Machine-learning estimates, not calculations

Compound  Method  Work of separation [J/m²]
cubic Ge(100)/tetragonal InGaSb2(001) [zincblende (100)] stack  estimated r²SCAN+rVV10  1.35